Estimated by a model fitted to DFT

Within ML-estimated r²SCAN+rVV10, the monoclinic CoGe (100)/tetragonal CuMnAs (100) interface is found to have a work of separation of 2.56 J/m².